Learned estimates of DFT results for real and hypothetical materials (not simulated directly):

Task: estimate the ML-r2SCAN with HSE06's shift result for amorphous tantalum titanium silicon oxide (Ti/(Ta+Ti+Si) = 0.16, Si/(Ta+Ti+Si) = 0.08) (remark: a learned potential made the glass; this method failed a lab check).
Answer: estimated band gap energy by the Tauc method 4.50 eV

Q: What does ML-r2SCAN with HSE06 band edges give for Mg on In's site in In(SeO3)(OH) (P-1) (remark: further charges may be stable)?
A: The (0/-) charge transition level above the VBM is 1.63 eV.